Estimates, from a fitted model

# ML-estimated bulk modulus K [gigapascals]
Sr2MnS3 (Cc, #9) | 56
GaRh0.92Ir0.08 | 194
KTe4Ag | 21.2
Ca9Au2O12 | 115
AsN | 49.9
K4Sb6O17 | 101
Ho2Pb2S7 | 56
Bi3PO7 | 69
Nb0.1Hf0.9P2 | 154
Ni(AsF6)2 | 20.4
AlCr3C2 | 170
SrMg(ZrO3)2 | 158
Lu2Fe2O7 | 183
CsI0.99Cl0.01 | 12.5
VCoO4 (I4_1/amd, #141) | 106
Sc2SbSe | 73
Be22Os | 155
Dy3Sb4Au3 | 86
NiCo2(AsO4)2(OH)2 | 87
R-3c Co0.96Pd0.04F3 | 25.9
SrLaF (P4/nmm, #129) | 31.7
Lu1.96Re0.04Ge2O7 | 158
Be3La2Ge6O18 | 123
LuMnO4 (I4_1/amd, #141) | 148
B1.98La0.02O3 | 53
MgRh2 | 158
Sn0.9Ir0.1Cl2 | 22.9
Nb3Sn0.81Ni0.09 | 169
Cmcm ZnCrO4 | 75
CoAsO4 | 61
Cu0.87Ni0.13 | 148
Zr1.24Ni2Sn1.76 | 135